# ML estimates (not first-principles results)

ML-DFT (r2SCAN) gives orthorhombic Ca4In3BiAu6 in Pmmm an imaginary dielectric function ε2 (interband only) at 2 eV of 15.6.
ML-DFT (r2SCAN) gives rhombohedral Sr2Pd6GaAs in R-3m an imaginary dielectric function ε2 (interband only) at 2 eV of 16.6.